formula & space group & system & theory & result \\
\hline
CoGeS & Pbca & (011) surface & ML-r²SCAN & ionization potential 5.15 eV \\
C3H6N8 & P-1 & - & ML-r²SCAN & mean electron mass 8.4 electron masses \\
Ca1 Ni1 O8 Se2 (0 0 1) surface & C2/m, #12 & - & ML-r²SCAN+U & surface energy 0.62 J/m² \\
tetragonal CdSiAs2(110)/monoclinic TiS3(10-1) junction & - & - & ML-r²SCAN+rVV10 with HSE06 band edges & valence offset (film less substrate) 0.25 eV \\